{"formula": "AgPrSeTe", "sg": "R3̄m", "xc": "ML-r2SCAN+rVV10", "me* [m_e]": 0.7}
{"formula": "amorphous (Ta₂O₅)₀.₈₈(Y₂O₃)₀.₀₇(Ga₂O₃)₀.₀₅", "xc": "ML-r2SCAN+rVV10", "remark": "a learned potential made the glass", "E [GPa]": 91}